Surrogate-model predictions

ML-estimated HSE06 predicts that the complex formed by iron substituting for hafnium and a lithium interstitial in monoclinic HfO2 (P2_1/c) has a binding energy (positive if they attract) (Fermi level at the host's own trapped hole's level) of 0.02 eV.
ML-predicted HSE06 predicts that the complex formed by platinum substituting for silicon and a lithium interstitial in 4H-SiC has a binding energy (positive if they attract) (between neutral defects) of 2.89 eV.